Machine-learning estimates, not calculations

* Li(110) on CaWO4(001) (scheelite structure): estimated r2SCAN+rVV10 (remark: this method failed a lab check: a work of adhesion's change between two substrates) work of separation 1.01 J/m²
* hexagonal Re(0001) on top of hexagonal YGa₂(112̄0): estimated r2SCAN+rVV10 work of separation 3.61 J/m²
* MgCu2-type YNi₂(111) on top of hexagonal ZrNi₃(0001): estimated r2SCAN+rVV10 work of separation 3.93 J/m²
* TaN(112̄0) [P6̄m2] on top of orthorhombic CaH₂(100): estimated r2SCAN+rVV10 (remark: this method failed a lab check: work of separation) work of separation 2.28 J/m²
* Pmmn Cu3Ge(100) on P63/mmc Pt2B(10-10): estimated r2SCAN+rVV10 work of separation 2.58 J/m²
* Pnma NiGe(101) on R-3m Pt3Te4(0001): estimated r2SCAN+rVV10 work of separation 1.38 J/m²
* tetragonal Pd₄S(110) on top of orthorhombic perovskite NaMgF₃(001): estimated r2SCAN+rVV10 (remark: this method failed a lab check: work of separation) work of separation 0.69 J/m²
* face-centered cubic Ac(100) on top of cubic RbBr(110): estimated r2SCAN+rVV10 (remark: this method failed a lab check: work of separation) work of separation 0.38 J/m²
* I4/mmm Gd2BiO2(001) on F-43m TiNiSn(100): estimated r2SCAN+rVV10 (remark: this method failed a lab check: work of separation) work of separation 2.24 J/m²
* β-Co(110) on top of trigonal HfS₂(0001): estimated r2SCAN+rVV10 (remark: this method failed a lab check: work of separation) work of separation 1.23 J/m²
* cubic Cs₂GeF₆(111) on top of rhombohedral RbNdO₂(0001): estimated r2SCAN+rVV10 work of separation 0.29 J/m²
* D03 LaMg₃(100) on top of cubic PbTiO₃(100): estimated r2SCAN+rVV10 (remark: this method failed a lab check: work of separation) work of separation 2.3 J/m²